# Neural-network predictions for possibly hypothetical materials (not calculations)

With ML-r2SCAN, we obtain for rhombohedral SrCaZn2In2 (space group R3m, No. 160) a N(E_F) including spin-orbit coupling of 0.30 per eV per atom.
With ML-r2SCAN, we obtain for amorphous Hf36Y64 (remark: a learned potential made the glass) a ⟨CN⟩ of 12.
Calculations on Ta2W2Pt (space group P4/nmm) with ML-r2SCAN yield a phonon free energy F_ph(100 K) of 22 meV/atom.
With ML-r2SCAN, we obtain for hexagonal La3UO6Br3 (space group P63/m, No. 176) an α_e of 8.
Calculations on Ruddlesden–Popper Ho2Ti2O5S2 with ML-HSE06 yield a RI of 2.4.
Calculations on orthorhombic KPO2F2 (space group Pnma, No. 62) with ML-r²SCAN shifted to the HSE06 gap yield a predicted blueshift of the absorption onset from the bandgap of 0.88 eV.
Calculations on monoclinic Y2Zn9Ni5O17 (space group Cm, No. 8) with ML-r²SCAN+U yield a maximum local spin magnetic moment μ_spin within a sphere of 1.7 μ_B.
Calculations on tetragonal CaMgNi4B2Ru2 (space group I-4m2, No. 119) with ML-r2SCAN yield a total DOS at the Fermi energy of 0.52 per eV per atom.